Estimates for ideal, clean interfaces

1. Fm-3m Au (100) on top of Cmcm Sr3Sn2O7 (100): ML-predicted r2SCAN+rVV10 (remark: this method failed a lab check: work of separation) work of separation W_sep 0.82 J m-2